Surrogate-model predictions

| crystal | symmetry | case | method | result |
|---|---|---|---|---|
| wurtzite GaN | - | vanadium in an interstitial position paired with a substitutional beryllium impurity at the gallium site | estimated HSE06 hybrid DFT | E$_{b}$ ($\mathrm{Be_{Ga}}$[-1] + $\mathrm{vanadium_{i}}$[+3] -> ($\mathrm{Be_{Ga}}$–$\mathrm{vanadium_{i}}$)[+2], energy released on pairing) 2.74 eV |
| rhombohedral LaAlO3 | R-3c | Hf on Al's site next to Mo on Al's site | surrogate HSE06 hybrid DFT | E$_{b}$ (neutral defects, energy released on pairing) 0.72 eV |
| zinc blende GaAs | - | phosphorus-iron pair ($\mathrm{P_{Ga}}$–$\mathrm{Fe_{Ga}}$) | ML-estimated HSE06 hybrid DFT | E$_{b}$ (neutral defects, energy released on pairing) 0.83 eV |
| monoclinic HfO$_{2}$ | - | nitrogen-nitrogen pair ($\mathrm{N_{i}}$–$\mathrm{N_{O}}$) | ML-estimated HSE06 hybrid DFT | E$_{b}$ (Fermi level at the conduction band minimum, energy released on pairing) -0.56 eV |
| InGaZnO$_{4}$ | P2/m | calcium-barium pair ($\mathrm{Ca_{In}}$–$\mathrm{Ba_{Zn}}$), compositionally ordered alloy | ML-HSE06 hybrid DFT | E$_{b}$ ($\mathrm{Ba_{Zn}}$[+1] + $\mathrm{Ca_{In}}$[-1] -> ($\mathrm{Ba_{Zn}}$–$\mathrm{Ca_{In}}$)[0], energy released on pairing) 0.5 eV |
| diamond cubic Si | Fd-3m | interstitial F next to interstitial Ni | ML-estimated HSE06 hybrid DFT | E$_{b}$ ($\mathrm{F_{i}}$[+1] + $\mathrm{Ni_{i}}$[0] -> ($\mathrm{F_{i}}$–$\mathrm{Ni_{i}}$)[+1], energy released on pairing) 0.21 eV |
| wurtzite AlN | - | tin-indium pair ($\mathrm{Sn_{Al}}$–$\mathrm{In_{Al}}$) | ML-predicted HSE06 hybrid DFT | E$_{b}$ ($\mathrm{In_{Al}}$[0] + $\mathrm{Sn_{Al}}$[-1] -> ($\mathrm{In_{Al}}$–$\mathrm{Sn_{Al}}$)[-1], energy released on pairing) 0.12 eV |
| bixbyite Y$_{2}$O$_{3}$ | - | lithium-gallium pair ($\mathrm{Li_{i}}$–$\mathrm{Ga_{O}}$) | estimated HSE06 hybrid DFT | E$_{b}$ ($\mathrm{Ga_{O}}$[+3] + $\mathrm{Li_{i}}$[+1] -> ($\mathrm{Ga_{O}}$–$\mathrm{Li_{i}}$)[+4], energy released on pairing) -0.43 eV |
| 4H-SiC | P6$_{3}$mc | indium-beryllium pair ($\mathrm{In_{Si}}$–$\mathrm{Be_{Si}}$) | ML-estimated HSE06 hybrid DFT | E$_{b}$ ($\mathrm{Be_{Si}}$[-1] + $\mathrm{In_{Si}}$[0] -> ($\mathrm{Be_{Si}}$–$\mathrm{In_{Si}}$)[-1], energy released on pairing) 0.61 eV |
| bixbyite In$_{2}$O$_{3}$ | Ia$\bar{3}$ | silicon-chlorine pair ($\mathrm{Si_{In}}$–$\mathrm{Cl_{O}}$) | ML-HSE06 hybrid DFT | E$_{b}$ (Fermi level at the host's own trapped hole's level, energy released on pairing) -0.07 eV |
| alpha-quartz GeO$_{2}$ | - | cobalt-titanium pair ($\mathrm{Co_{i}}$–$\mathrm{Ti_{Ge}}$) | ML-HSE06 hybrid DFT | E$_{b}$ ($\mathrm{Ti_{Ge}}$[0] + $\mathrm{Co_{i}}$[+2] -> ($\mathrm{Ti_{Ge}}$–$\mathrm{Co_{i}}$)[+2], energy released on pairing) 0.18 eV |
| diamond-cubic Ge | Fd-3m | B on Ge's site next to Zn on Ge's site | ML-HSE06 hybrid DFT | E$_{b}$ ($\mathrm{B_{Ge}}$[-1] + $\mathrm{Zn_{Ge}}$[-2] -> ($\mathrm{B_{Ge}}$–$\mathrm{Zn_{Ge}}$)[-3], energy released on pairing) -0.6 eV |
| theta-Al$_{2}$O$_{3}$ | - | phosphorus-silver pair ($\mathrm{P_{O}}$–$\mathrm{Ag_{Al}}$) | estimated HSE06 hybrid DFT | E$_{b}$ ($\mathrm{Ag_{Al}}$[-2] + $\mathrm{P_{O}}$[+1] -> ($\mathrm{Ag_{Al}}$–$\mathrm{P_{O}}$)[-1], energy released on pairing) 2.05 eV |
| C | Fd-3m | N on C's site next to O on C's site | ML-estimated HSE06 hybrid DFT | E$_{b}$ (Fermi level at the valence band maximum, energy released on pairing) 0.1 eV |
| zinc blende InP | - | oxygen-germanium pair ($\mathrm{O_{P}}$–$\mathrm{Ge_{In}}$) | surrogate HSE06 hybrid DFT | E$_{b}$ ($\mathrm{Ge_{In}}$[+1] + $\mathrm{O_{P}}$[+1] -> ($\mathrm{Ge_{In}}$–$\mathrm{O_{P}}$)[+2], energy released on pairing) -0.14 eV |
| beta-Ga2O3 | C2/m | Be on Ga's site next to P on O's site | ML-HSE06 hybrid DFT | E$_{b}$ ($\mathrm{Be_{Ga}}$[-1] + $\mathrm{P_{O}}$[+3] -> ($\mathrm{Be_{Ga}}$–$\mathrm{P_{O}}$)[+2], energy released on pairing) 2.17 eV |
| 2H-WS$_{2}$ | P6$_{3}$/mmc | hydrogen-carbon pair ($\mathrm{H_{i}}$–$\mathrm{C_{i}}$) | surrogate HSE06 hybrid DFT | E$_{b}$ ($\mathrm{C_{i}}$[0] + $\mathrm{H_{i}}$[-1] -> ($\mathrm{C_{i}}$–$\mathrm{H_{i}}$)[-1], energy released on pairing) 2.77 eV |
| BN | F$\bar{4}$3m | beryllium-phosphorus pair ($\mathrm{Be_{i}}$–$\mathrm{P_{N}}$) | ML-HSE06 hybrid DFT | E$_{b}$ ($\mathrm{P_{N}}$[0] + $\mathrm{Be_{i}}$[0] -> ($\mathrm{P_{N}}$–$\mathrm{Be_{i}}$)[0], energy released on pairing) 0.54 eV |
| CuAu-I ordered InGaAs$_{2}$ | P$\bar{4}$m2 | strontium-indium pair ($\mathrm{Sr_{Ga}}$–$\mathrm{In_{As}}$), compositionally ordered alloy | estimated HSE06 hybrid DFT | E$_{b}$ ($\mathrm{In_{As}}$[+1] + $\mathrm{Sr_{Ga}}$[-1] -> ($\mathrm{In_{As}}$–$\mathrm{Sr_{Ga}}$)[0], energy released on pairing) 0.57 eV |
| zinc blende SiGe | - | magnesium-boron pair ($\mathrm{Mg_{Ge}}$–$\mathrm{B_{Ge}}$), compositionally ordered alloy | ML-estimated HSE06 hybrid DFT | E$_{b}$ ($\mathrm{B_{Ge}}$[-1] + $\mathrm{Mg_{Ge}}$[0] -> ($\mathrm{B_{Ge}}$–$\mathrm{Mg_{Ge}}$)[-1], energy released on pairing) 0.28 eV |
| β-Si$_{3}$N$_{4}$ | P6$_{3}$/m | iron-calcium pair ($\mathrm{Fe_{Si}}$–$\mathrm{Ca_{Si}}$) | ML-estimated HSE06 hybrid DFT | E$_{b}$ ($\mathrm{Ca_{Si}}$[-1] + $\mathrm{Fe_{Si}}$[-1] -> ($\mathrm{Ca_{Si}}$–$\mathrm{Fe_{Si}}$)[-2], energy released on pairing) 0.21 eV |
| hexagonal La$_{2}$O$_{3}$ | - | scandium-manganese pair ($\mathrm{Sc_{La}}$–$\mathrm{Mn_{La}}$) | surrogate HSE06 hybrid DFT | E$_{b}$ (neutral defects, energy released on pairing) 0.25 eV |
| baddeleyite (ZrO$_{2}$) | - | nitrogen-tantalum pair ($\mathrm{N_{i}}$–$\mathrm{Ta_{Zr}}$) | surrogate HSE06 hybrid DFT | E$_{b}$ (neutral defects, energy released on pairing) 2.41 eV |